None of the values below was calculated or measured; each is a machine-learned estimate of what the named method would yield. Some random noise has been added.

The surrogate HSE06 hybrid DFT prediction for the incremental binding energy (separate cluster and interstitial minus the combined complex, all neutral) of one Zr atom in an interstitial position held at the dopant-decorated vacancy Bi4V in diamond-cubic Ge (Fd-3m) is 1.0 eV.
The complex binding energy (neutral defects, isolated defects minus complex) for the ruthenium–lithium complex (Ru_Si–Li_Si) in zinc-blende Si0.5Ge0.5 (F-43m, No. 216, an ordered alloy), according to surrogate HSE06 hybrid DFT, is about 0.6 eV.
With surrogate HSE06 hybrid DFT, the interstitial-to-cluster binding energy for C at an interstitial site added to a cluster of three Al substituted next to a vacancy in diamond cubic Si (Fd-3m) (remark: all defects neutral) is 5.6 eV.
Density functional theory with surrogate HSE06 hybrid DFT puts the binding energy E$_{b}$ for neutral pair from neutral constituents (energy cost of separating the pair) for Ga on Ge's site next to interstitial O in diamond-cubic Ge (Fd-3m) at 0.6 eV.
For a cluster of two Al and one Ge substituted next to a vacancy in diamond cubic silicon (Fd-3m, #227), the surrogate HSE06 hybrid DFT cluster binding energy (isolated neutral vacancy and dopants minus the neutral cluster) is 3.3 eV.
Next is Ta on Ge's site next to interstitial Al in zinc-blende SiGe (F-43m, an ordered alloy), where surrogate HSE06 hybrid DFT puts the binding energy (positive if they attract) (between neutral defects) at about 1.55 eV.
Property: binding energy of the complex (neutral pair from neutral constituents, positive if bound); system: Cr in an interstitial position adjacent to a substitutional Ru atom in diamond-cubic germanium; surrogate HSE06 hybrid DFT value: about 1.6 eV.
The surrogate HSE06 hybrid DFT prediction for the E$_b$ (neutral defects, > 0 is attractive) of Ru$_\text{Si}$-Cr$_\text{Ge}$ in zinc-blende SiGe (an ordered alloy) is about 1.6 eV.
For a gold–sulfur defect pair (Au_Ge–S_Si) in zincblende Si0.5Ge0.5 (chemically ordered alloy), we find the surrogate HSE06 hybrid DFT binding energy E_b for neutral defects (positive = bound) to be 2.0 eV.
Property: sequential binding energy (energy with which the preformed neutral cluster holds one further neutral interstitial); system: an interstitial Cu atom added to the vacancy-centred P3V cluster in Ge; surrogate HSE06 hybrid DFT value: 4.0 eV.
Note that the surrogate HSE06 hybrid DFT binding energy (positive if bound) for neutral defects for a Li interstitial paired with a Ta interstitial in elemental silicon (Si) is about 0.9 eV.
Next is a vacant site bordered by three Zn and one As in substitutional positions in diamond-cubic germanium (remark: all defects neutral), where surrogate HSE06 hybrid DFT puts the total binding energy at about 4.6 eV.
For the interstitial-to-cluster binding energy of a single Nb interstitial added to the vacancy-centred Zn4V cluster in diamond cubic elemental silicon (Fd-3m, No. 227) (remark: all defects neutral), surrogate HSE06 hybrid DFT yields 2.62 eV.
The entry for a complex of one vacancy and two P on adjoining lattice sites in diamond cubic Si after capturing a single Ni interstitial records the surrogate HSE06 hybrid DFT capture energy (drop in energy on adding one neutral interstitial to the neutral cluster) as 3.2 eV.
When As_Ge-P_Ge in diamond-cubic Ge is treated with surrogate HSE06 hybrid DFT, the binding energy of the complex (neutral pair from neutral constituents, energy released on pairing) is 0.2 eV.
